Task: estimate the ML-r2SCAN result for CuRh2Pd (space group R-3m).
Answer: predicted band gap 0.00 eV